Machine-learning estimates for known or invented materials:

[ML-r2SCAN with hybrid band edges] GaN channel with an a-Sc0.6Al0.4O1.8N0.2 dielectric (remark: a learned potential made the glass; this method failed a lab check): electron barrier = 1.99 eV
[ML-r2SCAN+rVV10] S2Se (P-3m1), (0001) surface: surface energy = 0.16 J/m²